Surrogate-model predictions

According to estimated HSE06, Sn on Y's site next to a vacancy of Y in bixbyite Y2O3 (remark: shallow levels aren't counted) has a ε(+2/+1) − E_V of 0.66 eV.

According to surrogate HSE06, Pd at a site normally held by Ge in the first coordination shell of In substituting for Ge in germanium (remark: shallow levels aren't counted) has a position of the -1/-2 level above the VBM of 0.75 eV.

At the ML-predicted HSE06 level, Cu at a Zr site paired with Ga at a Zr site in monoclinic ZrO2 shows a fixed-charge binding energy for Cu_Zr(0) + Ga_Zr(-1) → Cu_Zr–Ga_Zr(-1) of 0.89 eV.

At the ML-r2SCAN level, Ni migration by the vacancy mechanism in HfO2 in P21/c (monoclinic, on Hf's site, paired with a vacancy of Hf, charge -2) shows a rate-limiting migration barrier of 3.34 eV.

According to ML-estimated r2SCAN, Fe migration by the interstitial mechanism in SiC in F-43m (3C, charge +3) has a migration barrier of 2.92 eV.

According to ML-HSE06, substitutional Ge on the Al site next to a single Ga atom replacing O in α-Al2O3 has a binding energy in the neutral charge state of 3.65 eV.

At the ML-HSE06 level, a complex of the Li_Zn substitutional defect and substitutional Mn on the Zn site at nearest-neighbour separation in wurtzite ZnO in P63mc shows a binding energy with pair and constituents neutral of 1.46 eV.

At the surrogate HSE06 level, Fe(Ga) diffusing via V(Ga) with charge -4 in zinc-blende GaAs shows a long-range migration barrier of 2.02 eV.

According to surrogate r2SCAN, the +4 state of Ti(i) in zinc-blende ZnSe has an energy barrier for diffusion (excluding formation) of 1.7 eV.

According to estimated HSE06, a manganese atom occupying an indium site next to substitutional selenium on the phosphorus sublattice in zinc-blende InP has a complex binding energy for total charge 0 of 0.59 eV.

At the ML-estimated HSE06 level, the P-on-Ga substitution and the O_i defect side by side in InGaZnO4 in P2/m (an ordered alloy) shows an association energy for P_Ga(+2) + O_i(0) → P_Ga–O_i(+2) of 0.14 eV.

According to ML-HSE06, rhenium at a zirconium site paired with substitutional rhenium on the zirconium sublattice in Hf0.5Zr0.5O2 in hafnia's polar orthorhombic form, with Hf and Zr in alternate (001) planes has an energy released by the reaction Re_Zr(+2) + Re_Zr(+2) → Re_Zr–Re_Zr(+4) of -0.22 eV.

At the ML-r2SCAN level, the P_O–V_O complex, q = +1 in SrTiO3 in I4/mcm (tetragonal) shows a hopping barrier for long-range diffusion of 1.77 eV.

According to ML-HSE06, the interstitial Cr atom, q = +3 in Y3Al5O12 in Ia-3d (garnet) has a rate-limiting migration barrier of 1.08 eV.

According to ML-estimated r2SCAN, Cu_Al bound to a nearest-neighbour Al vacancy in Al in Fm-3m (fcc) has a long-range migration barrier of 0.79 eV.

At the surrogate HSE06 level, Hf at a site normally held by Ca directly beside C at a site normally held by F in CaF2 in Fm-3m (remark: shallow levels aren't counted) shows a ε(0/-1) − E_V of 8.65 eV.

According to estimated HSE06, the F_O-Ge_Mg complex in rock-salt MgO (remark: shallow levels aren't counted) has an energy of the +3/+1 transition above the valence band top of 3.52 eV.

According to ML-estimated HSE06, Fe on Si's site next to Ge on Hf's site in hafnon (HfSiO4) has an energy gain upon Fe_Si(0) + Ge_Hf(0) → Fe_Si–Ge_Hf(0) of 0.51 eV.

According to surrogate HSE06, In substituting for Ti beside C in place of one Ti atom in anatase TiO2 (remark: shallow levels aren't counted) has a E(0/-1) − E_VBM of 1.06 eV.

According to ML-predicted HSE06, S on O's site next to interstitial Co in rutile SnO2 in P42/mnm has a binding energy associated with S_O(+2) + Co_i(+3) → S_O–Co_i(+5) of -0.98 eV.

According to ML-estimated HSE06, a H atom at an interstitial site beside a P_B substitution in cubic BAs has a binding energy (positive if they attract) (P_B(0) + H_i(-1) → P_B–H_i(-1)) of 0.72 eV.

At the estimated HSE06 level, As at a site normally held by B directly beside the Sr_B substitutional defect in BN in F-43m (remark: shallow levels aren't counted) shows a depth of the +2/+1 level below the CBM of 5.22 eV.

According to surrogate r2SCAN, diffusing C interstitials in the -2 charge state in zinc-blende ZnTe has a migration barrier of 0.77 eV.

At the ML-HSE06 level, a nearest-neighbor pair of a S_O substitution and a nitrogen atom occupying an oxygen site in alpha-quartz GeO2 in P3121 shows a binding energy (positive if they attract) (Fermi level at mid-gap) of 0.71 eV.

At the estimated HSE06 level, the nearest-neighbour pair of substitutional Cu on the Ga site and La on the In sublattice in CuAu-type InGaAs2 (an ordered alloy) (remark: shallow levels aren't counted) shows a -1/-2 transition level relative to the CBM (downward) of 0.28 eV.

According to ML-predicted r2SCAN, interstitial Re atoms in the +2 charge state in BeO in P63mc (wurtzite) has a rate-limiting migration barrier of 2.35 eV.

At the surrogate HSE06 level, Cl on C's site next to Te on C's site in C in Fd-3m shows a binding energy evaluated at the valence band's top of -4 eV.

At the ML-estimated HSE06 level, the F_i-Na_i pair in alpha-quartz SiO2 shows a binding energy of the -2 complex of -0.08 eV.

According to surrogate HSE06, the Fe_La substitutional defect adjacent to the V_La defect in hexagonal La2O3 has a charge-neutral pair binding energy of 0.62 eV.

According to surrogate HSE06, interstitial Ni beside Fe in place of one Al atom in w-AlN has a reaction energy gain for Fe_Al(-1) + Ni_i(0) → Fe_Al–Ni_i(-1) of 0.66 eV.

At the ML-predicted HSE06 level, Re on the Mo sublattice immediately neighbouring one Si atom in place of a host Mo atom in 2H-MoS2 in P63/mmc shows a binding energy (positive if they attract) (Re_Mo(+1) + Si_Mo(-2) → Re_Mo–Si_Mo(-1)) of 0.84 eV.

According to ML-HSE06, a N interstitial beside F at a N site in wurtzite GaN has a binding energy at E_F = the conduction band's bottom of 2.24 eV.